Task: estimate the ML-r2SCAN result for a (102) slab of Al₂BaRh₂ [P4/nmm, tetragonal].
Answer: surface energy σ 1.05 J/m^2

Task: estimate the ML-r²SCAN with HSE06 band edges result for N vacancy in Ca2GaPN4 [I-4] (remark: further charges may be stable).
Answer: trap level Et − Ev (+/0) 2.71 eV

Q: What does ML-r²SCAN with HSE06's shift give for a-Zr₂₄.₈Ca₁₂.₈O₆₂.₄ (remark: a learned potential made the glass; this method failed a lab check)?
A: The estimated Tauc bandgap Eg is 5.27 eV.

Q: What does ML-r²SCAN, quasi-harmonic to first order give for Sc2Ta4Al3C3 [C2/c]?
A: The r2SCAN-calculated average linear thermal expansivity at room temperature is 6.6 ppm/°C.

Task: estimate the ML-r2SCAN result for a neutral N vacancy in Ti3GaN [Cmcm] (N-rich).
Answer: defect formation energy 5.05 eV

Task: estimate the ML-r2SCAN result for BaSnGe [P63/mmc].
Answer: estimated VBM–CBM gap 0.00 eV

Q: What does ML-r2SCAN give for CSnWY₂ [P4/mmm, tetragonal]?
A: The bulk modulus is 118 GPa.

Task: estimate the ML-r²SCAN with HSE06 band edges result for LaSi on ZnO(000-1) (remark: this method failed a lab check).
Answer: barrier height ΦBn -0.07 eV

Task: estimate the ML-r2SCAN result for SiHg4Sb12As2Pd5 [Fm-3m].
Answer: modulus of elasticity in shear 27.2 GPa

Task: estimate the ML-r2SCAN result for the (110) surface of VZr2 [Cmcm].
Answer: WF 3.54 eV

Task: estimate the ML-r2SCAN result for Al₈Nb₂O₁₇Re [I4/m, tetragonal].
Answer: hole effective mass 8.5 m_0

Q: What does ML-r2SCAN give for L12 Fe₃Ge?
A: The average linear thermal expansion coefficient at room temperature is 12.5 ppm/°C.

Task: estimate the ML-r2SCAN result for Sm4Sn3S12 [R3c].
Answer: hole effective mass 1.62 m_0

Task: estimate the ML-r2SCAN result for a-La₂₁.₄Pb₁₅.₃Ta₄.₅O₅₈.₈ (remark: a learned potential made the glass).
Answer: ε(0) 22.8

Task: estimate the ML-r²SCAN+rVV10 result for F₂Mo₂O₅ [Cm, monoclinic].
Answer: bulk modulus 40.5 GPa

Q: What does ML-r2SCAN give for Br₅HgIn₂ [Pnma, orthorhombic]?
A: The E_form is -0.77 eV per atom.